compound  space group  theory  estimated electronic band gap [eV]
rhombohedral Mo3N2  R-3m, #166  ML-GGA-PBEsol  0.0
trigonal ScInTe4Au2  P-31m, #162  ML-r²SCAN+rVV10  0.0
rhombohedral ScSi2Pd12Se7  R-3m, #166  ML-r²SCAN  0.0
monoclinic B10H10C17Br2O  C2/c, #15  ML-r²SCAN+rVV10  1.7
monoclinic CoAcO2I  P21/m, #11  ML-r²SCAN+rVV10  1.6
tetragonal HgAlSiSb3  P4/nmm, #129  ML-r²SCAN+rVV10  0.0
cubic In4SbP3  P-43m, #215  ML-r²SCAN+rVV10  0.4
Sc2BiTe  R3m  ML-r²SCAN+rVV10  0.0
rhombohedral Mn4Al3Ga4Ir  R32, #155  ML-r²SCAN  0.0
trigonal Sc3Rh  P-3m1, #164  ML-r²SCAN+rVV10  0.0
CuPtO3  P-1  ML-r²SCAN+U  1.1
monoclinic Cu3IP8  P21, #4  ML-r²SCAN  1.1